ML estimates for real and hypothetical materials:

Hf₂ReRh (No. 123); ML-r²SCAN; modulus of elasticity in shear: 94 GPa
A15 Nb₃Bi, (3 1 0) surface plane; ML-r²SCAN; surface energy: 1.94 J/m2
Sc₃Hf₂Si₃ (No. 193); ML-r²SCAN; predicted VBM–CBM gap: 0.00 eV
amorphous In65Si25Sn10 oxide; ML-r²SCAN (remark: a learned potential made the glass); DC dielectric constant: 12.7
Immm CsO(011) on F-43m AlP(110); ML-r2SCAN+rVV10 (remark: this method failed a lab check); separation work: 0.31 J/m2
Cd₀.₆₂₅Zn₀.₃₇₅S–GaAs heterointerface on Si₀.₇₅Ge₀.₂₅(110); ML-HSE06+SOC (remark: this method failed a lab check); CBO (GaAs relative to Zn₀.₃₇₅Cd₀.₆₂₅S): 0.45 eV
KTaOCl₄ (No. 5); ML-HSE06; predicted VBM–CBM gap: 4.19 eV
Sr2CoIr2 (P-62m); ML-r²SCAN; plasma energy ħω_p: 3.13 eV
Ca₂EuZn₁₂Pt₂ (No. 166); ML-r²SCAN; formation energy: -0.44 eV/atom
a-BO₀.₆N₀.₆/GaN interface; ML-r2SCAN with hybrid band edges (remark: a learned potential made the glass; this method failed a lab check); CBO (B₁O₀.₆N₀.₆ relative to GaN): 3.87 eV
V₁₀Se₃ (No. 166), (101̄1) surface plane; ML-r2SCAN+rVV10; surface energy: 2.00 J/m2
TiB2 on GaP(110); ML-r²SCAN; interfacial energy σ: 1.88 J/m2